Surrogate-model predictions

1. Pm-3n Nb3Sn(100) on Fm-3m Rh(110): surrogate r2SCAN+rVV10 work of separation per unit area 5.62 J m⁻²
2. PbTi3O7(100) on top of Sr2SnS4(100): surrogate r2SCAN+rVV10 work of separation per unit area 0.89 J m⁻²
3. NiTe2(0001) on top of hexagonal NbN(10-10): surrogate r2SCAN+rVV10 work of separation per unit area 0.47 J m⁻²
4. V5Si3(110) on top of YSb(100): surrogate r2SCAN+rVV10 work of separation per unit area 2.28 J m⁻²
5. NaYS2(0001) on top of ScAl3C3(0001): surrogate r2SCAN+rVV10 work of separation per unit area 1.93 J m⁻²
6. Ta5N6(0001) on top of PdGe(101): surrogate r2SCAN+rVV10 work of separation per unit area 2.82 J m⁻²
7. IrO2(101) on top of HfB2(10-11): surrogate r2SCAN+rVV10 work of separation per unit area 3.9 J m⁻²
8. CeO2(110) on top of In6S7(101): surrogate r2SCAN+rVV10 work of separation per unit area 0.64 J m⁻²